Approximate values from a learned model for possibly hypothetical materials (not simulated directly):

## SnAgBr3 in No. 29
ML-r2SCAN+rVV10 results
estimated band-gap energy: 2.59 eV

## La2P4O13 in C2221
ML-r2SCAN results
effective mass of electrons: 28 m0

## Sc2Mg3Zr2 in Cmmm
ML-r2SCAN results
formation enthalpy: 0.00 eV/atom

## amorphous Co94Mg6 oxide
ML-r2SCAN+rVV10 results
remark: a learned potential made the glass
density ρ: 5.51 g cm⁻³